Approximate values: calculated results with some random noise added.

Approximate DFT-HSE06 (0/2-) level relative to the valence band maximum for a C dopant on a Si site adjacent to F in an interstitial position in quartz (SiO2) (P3221) (remark: C_Si–F_i(0) can rearrange into a lower defect; C_Si–F_i can rearrange into a lower defect): 6.1 eV.
[approximate DFT-r2SCAN] The E_seg at the most stable site for Be dissolved in Ni at 500 K is -0.75 eV.
The entry for substitutional Sc on the Ga or In site at the In0.25Ga0.75As/GaAs(001) heterointerface (incorporated dose: 1.56x10^14 at/cm2) records the approximate DFT-r2SCAN relative energy ΔE at the substitutional Ga site in the third atomic layer of GaAs (main interface site taken as zero) as 0.2 eV.
In the approximate r2SCAN+rVV10 with HSE06 band edges description of Imma MgB7(010) on Pnma BaH2(100), the valence band offset ΔEv (positive if lower in BaH2) is 1.88 eV.
According to approximate DFT-r2SCAN, the migration energy (Em) parallel to [0 1 1] for vacancy-mediated Ag diffusion on the Ti sublattice in C54 TiSi2 (Fddd) equals 4.55 eV.
In the approximate DFT-r2SCAN description of vacancy-mediated In diffusion on the Sc sublattice in bixbyite Sc2O3 (Ia-3, q = -3), the 3D migration barrier is 2.7 eV.
For the conduction band offset ΔEc (positive if lower in LaAl0.25Lu0.75O3) of a LaAlxLu1−xO3 (x = 0.25)/LaGaxSc1−xO3 (x = 0.5) heterostructure grown on LaGa0.5Sc0.5O3(001) (remark: this method failed a lab check: barrier for electrons), approximate dielectric-dependent hybrid+SOC yields -0.61 eV.
The predicted complex binding energy (energy released on pairing) for EF at the CBM for interstitial N adjacent to interstitial N in wurtzite GaN, using approximate DFT-HSE06, is about 0.32 eV.
For the La vacancy adjacent to H in an interstitial position in rhombohedral LaAlO3 (remark: the host may rearrange around v_La–H_i(+2); a lower state of v_La–H_i(+2) may be missing), we find the approximate DFT-HSE06 complex binding energy (energy released on pairing) for (V(La)-H(i))^{2+} formed from V(La)^{+} + H(i)^{+} to be about 1.91 eV.
The complex binding energy (energy released on pairing) for (Zn(Al)-Cu(i))^{+} formed from Zn(Al)^{-} + Cu(i)^{2+} that approximate DFT-r2SCAN assigns to Zn on Al's site next to interstitial Cu in α-Al2O3 (R-3c) (remark: Zn_Al–Cu_i can rearrange into a lower defect) is about 1.04 eV.
[approximate r2SCAN with HSE06 band edges] The n-type Schottky barrier height for Mo2N on an In2AsP(001) substrate (remark: this method failed its lab check) is about -0.20 eV.
If approximate DFT-HSE06 is used for substitutional Ge on the Al or Ga site at the Al0.25Ga0.75As/GaAs(001) heterointerface (incorporated dose: 1.56x10^14 at/cm2), the resulting segregation energy E_seg from the Al0.25Ga0.75As interior is 0.0 eV.
Evaluating the conduction band offset ΔEc (positive if lower in InGaN2) for the BaSiO3(001) (P212121)/InGaN2(110) (Pmc21) [wurtzite (10-10)] interface with approximate r2SCAN+rVV10 with HSE06 band edges gives about 2.52 eV.
For reference, the approximate DFT-HSE06 energy for Si-site substitution in the second atomic layer of Si with respect to the main interfacial site for Ge_Si at the GaP/Si(001) heterointerface (incorporated dose: 1.69x10^14 at/cm2) is 0.01 eV.
For the valence band offset ΔEv (positive if lower in CaCN2) for the Gd3NbO7(100) (Cmcm)/CaCN2(01-12) (R-3m) interface (remark: 4f levels left out), the approximate r2SCAN+rVV10 with HSE06 band edges value is about -1.6 eV.
Note on Ag migration by the vacancy mechanism in Nb (Im-3m, bcc, on Nb's site, paired with a vacancy of Nb): peak energy of the highest guest-atom jump with approximate DFT-r2SCAN is 0.9 eV.
Next is a C dopant on an O site adjacent to a Ta dopant on a Hf site in ordered Hf0.5Zr0.5O2 (Pc, ordered mixed crystal), where approximate DFT-HSE06 puts the metastable (5+/4+) level's depth below the conduction band minimum at about 3.1 eV.
